| Crystal | Symmetry | Case | Method | Remark | Result |
|---|---|---|---|---|---|
| interface between W(110) and Nb2C(01−12) | - | - | ML-r²SCAN+rVV10 | this method failed a lab check | work of separation (WoS) 4.27 J/m2 |
| Na3AsS4 | Pmn21 | - | ML-r²SCAN | - | electron effective mass m* 1.15 mₑ |
| Pd3AlSb4 | P-43m, #215 | Pd vacancy diffusion, ion charge: 3, path: the easiest | ML-r²SCAN+rVV10 on a learned potential's paths | - | E_mig 1.33 eV |
| Pt5Ni6 | Immm, #71 | (001) slab | ML-RPBE | - | CO adsorption energy (RPBE) -1.38 eV |
| MnPd6Ag | P4/mmm, #123 | - | ML-r²SCAN | - | ħω_p 5.08 eV |
| MnGeRu2O6 | I4/m, #87 | - | ML-r²SCAN | - | elastic shear modulus 81 GPa |
| a-Se52Sb25As23 | - | - | ML-r²SCAN+rVV10 | a learned potential made the glass | formation energy -0.09 eV/atom |
| amorphous Ti69Pb31 oxide | - | - | ML-r²SCAN+rVV10 | a learned potential made the glass | mass density 5.64 g/cc |
| a-Se77Sb13Te6Si4 | - | - | ML-r²SCAN+D3 | a learned potential made the glass | formation energy -0.03 eV/atom |
| MnFeAs2 | P21/m | - | ML-r²SCAN | - | bulk modulus K 75 GPa |
| amorphous Nb49Ti43Ga8 oxide | - | - | ML-r²SCAN+rVV10 | a learned potential made the glass | Young modulus 89 GPa |
| Zn3Al2 | P4132 | Zn migration by the vacancy mechanism, path: the easiest | ML-r²SCAN on a learned potential's paths | - | E_mig 0.38 eV |
| Rh2Sb | P-62m | - | ML-r²SCAN | without LO-TO splitting | maximum zone-center phonon frequency (no LO-TO splitting) 233 cm^-1 |
| a-Si0.66Al0.34O1.4N0.29 | - | - | ML-r²SCAN+rVV10 | a learned potential made the glass | formation energy -2.64 eV/atom |
| Ni2Ge7 | P-3m1, #164 | (0001) slab | ML-RPBE | - | ΔE_Cl (RPBE) -0.36 eV |
| TbTiB4 | Pbam, #55 | - | ML-r²SCAN | without LO-TO splitting | maximum zone-center phonon frequency (no LO-TO splitting) 856 cm^-1 |
| ZrTi14Sn7P9 | P4/nmm | - | ML-r²SCAN | - | electron-phonon resistivity at 300 K 43.4 μΩ-cm |
| cubic AlP(110)/cubic InAs(110) heterojunction | - | - | ML-r²SCAN+rVV10 with HSE06 band edges | - | hole barrier from AlP into InAs -0.85 eV |
| Ti4CoNiAs2 | Pm, #6 | - | ML-GGA-PBEsol | - | estimated Eg 0.00 eV |
| CdS1−xTex (x = 0.6875)/In0.1875Al0.8125As0.8125Sb0.1875 interface grown on InAs(001) | - | - | ML-HSE06 + SOC | this method failed a lab check | electron barrier from CdS0.3125Te0.6875 into In0.1875Al0.8125As0.8125Sb0.1875 0.51 eV |
| kesterite Ag2ZnSnTe4 | - | - | ML-HSE | - | estimated Eg 0.88 eV |
| orthorhombic ZnGeN2(120)/hexagonal MoTe2(0001) heterojunction | - | - | ML-r²SCAN+rVV10 with HSE06 band edges | - | hole barrier from ZnGeN2 into MoTe2 -1.24 eV |
| MgNiIn2 | Cmcm, #63 | (130) slab | ML-RPBE | - | ΔE_H (RPBE) -0.14 eV |
| V5S2 | C2/c, #15 | (100) slab | ML-RPBE | - | ΔE_H (RPBE) -0.82 eV |